Learned estimates of DFT results for real and hypothetical materials (not simulated directly):

Compound	Space group	Functional	ε2^inter(0.75 eV)
Sr4CaGe	P4/mmm	ML-r²SCAN	27.0
Y3MgNi8	R3m	ML-r²SCAN	64
TaNbCrIr	I-4m2	ML-r²SCAN	52
ScMgHf	P4/nmm	ML-r²SCAN	56
Sr16Ca7Y4HfSc28Rh24	Cm	ML-r²SCAN	41.1
Dy3Cu4Si4	Cmc21	ML-r²SCAN	21.2
OFePt6	P4/mmm	ML-r²SCAN	66
Mg3Ti2Zn6Ni12Sb	P4/mmm	ML-r²SCAN	43.6